Estimates for ideal, clean interfaces

Task: estimate the ML-r2SCAN+rVV10 result for YSi₂(001) [I4₁/amd] on Nb₂C(100) [Pnma].
Answer: work of interfacial separation 3.38 J/m2

Task: estimate the ML-r2SCAN+rVV10 result for IrO₂(100) [P4₂/mnm] on TiH₂(112) [I4/mmm].
Answer: work of interfacial separation 4.77 J/m2